Predictions of a model fitted to DFT for known or invented materials.

ML-HSE06 + SOC predicts that an InxAl1−xAs (x = 0.125)/GaP heterostructure on a (110) GaAs substrate (remark: this method failed a lab check) has an electron barrier from the first layer into the second of 0.0 eV.

ML-HSE06 + SOC gives In0.9375Al0.0625P/AlAs on InP(001) (remark: this method failed a lab check) an electron barrier from the first layer into the second of 0.2 eV.